Estimated by a model fitted to DFT

compound, method, remark, work of separation W_sep [J/m2]
PrCd(111)/CoSn(20-21) junction, ML-predicted r2SCAN+rVV10, -, 2.43
Ag(111)/Co2MnGa(110) junction, ML-predicted r2SCAN+rVV10, -, 2.6
NbPd3(112)/Ta3N5(001) junction, ML-predicted r2SCAN+rVV10, this method failed a lab check: work of separation, 2.52
Ta-terminated TaB2(0001) (aluminium diboride structure)/Ag(001) interface, ML-predicted r2SCAN+rVV10, "this method has passed no lab check, and failed one on pairs that react", 3.21